# Output of a DFT surrogate for known or invented materials (not calculations)

film of TaAs₂(20-1) on hexagonal GaN(0001)A; ML-r²SCAN+rVV10 with HSE06 band edges (remark: this method failed a lab check); electron barrier: 0.82 eV
film of PtSi(011) on InAs(100); ML-r²SCAN+rVV10 with HSE06 band edges (remark: this method failed a lab check); electron barrier: -0.26 eV
film of CuAl(11-2) on YOF(0001); ML-r²SCAN+rVV10 with HSE06 band edges (remark: this method failed a lab check); electron barrier: 2.10 eV
film of Al(100) on CuInTe₂(103), coincidence cell 3; ML-r²SCAN+rVV10 with HSE06 band edges (remark: this method failed a lab check); electron barrier: 0.39 eV
film of Ti₂O(01-11) on Rb₂Te(110); ML-r²SCAN+rVV10 with HSE06 band edges (remark: this method failed a lab check); electron barrier: 0.19 eV
film of Sb(0001) on hexagonal MoTe₂(0001); ML-r²SCAN+rVV10 with HSE06 band edges (remark: this method failed a lab check); electron barrier: 0.33 eV
film of Ti₂AlC(0001) on BaZrO₃(110), coincidence cell 2; ML-r²SCAN+rVV10 with HSE06 band edges (remark: this method failed a lab check); electron barrier: 0.17 eV
film of SrHg(111) on monoclinic Al₂O₃(100); ML-r²SCAN+rVV10 with HSE06 band edges (remark: this method failed a lab check); electron barrier: 1.23 eV
film of AlTi₄N₃(0001) on CaZrO₃(001); ML-r²SCAN+rVV10 with HSE06 band edges (remark: this method failed a lab check); electron barrier: 0.73 eV
film of TaB(010) on AlInN₂(100) [wurtzite (11-20)]; ML-r²SCAN+rVV10 with HSE06 band edges (remark: this method failed a lab check); electron barrier: 0.24 eV
film of Zr(10-10) on cubic CdSe(110); ML-r²SCAN+rVV10 with HSE06 band edges (remark: this method failed a lab check); electron barrier: -0.30 eV
film of Sb₂Te(0001) on BaPdS₂(110); ML-r²SCAN+rVV10 with HSE06 band edges (remark: this method failed a lab check); electron barrier: 0.45 eV